Q: What does ML-r²SCAN give for GaCrV6 [Pm-3, #200]?
A: The free-carrier plasma frequency is 2.62 eV.